A fitted model's guesses for possibly hypothetical materials (not simulated directly)

Crystal & Symmetry & Functional & Spectral reflectance R(λ) at 550 nm [%] \\
\hline
Ag1 La3 & P4/mmm, No. 123 & ML-r²SCAN & 67.3 \\
Fe2 Ti1 W1 & R3m, No. 160 & ML-r²SCAN & 56.2 \\
Ca1 Pd4 Sn12 & Im-3, No. 204 & ML-r²SCAN & 67.1 \\
C1 Fe2 Si1 & P4/mmm, No. 123 & ML-r²SCAN & 51.1 \\
Cu3 Pt2 W8 & P2/m, No. 10 & ML-r²SCAN & 57.9 \\
LaSiIrO6 & P312 & ML-r²SCAN & 16.7 \\
Cu3 Rh2 Sr2 & C2/m, No. 12 & ML-r²SCAN & 52.4 \\
La1 Sb2 Zr1 & P21, No. 4 & ML-r²SCAN & 43.7 \\
Cu1 Sr1 Zn1 & C2/m, No. 12 & ML-r²SCAN & 62.7 \\
Cu5BiS6 & C2/m & ML-r²SCAN & 30.2 \\
La12 Ni6 O25 & C222, No. 21 & ML-r²SCAN+U & 11.9 \\
inverse perovskite Dy3InN & - & ML-r²SCAN & 55.5 \\
Au4OsGa12 & Im-3m & ML-r²SCAN & 60.0 \\
V3Ni5 & Cmmm & ML-r²SCAN & 63.0 \\
Au6 Hf8 Y1 & R-3, No. 148 & ML-r²SCAN & 52.9 \\
Mg22 Sc1 Y6 & R3m, No. 160 & ML-r²SCAN & 62.3 \\
As5 Hf1 Ni4 Sb1 & P3m1, No. 156 & ML-r²SCAN & 54.5 \\
Ba2 Ga1 Ni4 Sn1 & P-3m1, No. 164 & ML-r²SCAN & 48.5 \\
Sc4Ni3Zn & P4/mmm & ML-r²SCAN & 33.5 \\
P4 Rh2 Sr3 & C2/m, No. 12 & ML-r²SCAN+rVV10 & 40.5 \\
Cr6Ge2B & P-62m & ML-r²SCAN & 51.2 \\
Nb1 Se5 & Pbca, No. 61 & ML-r²SCAN+rVV10 & 35.8 \\
Co4 Pd3 Ta1 & I4/mmm, No. 139 & ML-r²SCAN & 61.2 \\
As1 Cu1 Mg2 N1 & Amm2, No. 38 & ML-r²SCAN & 18.9 \\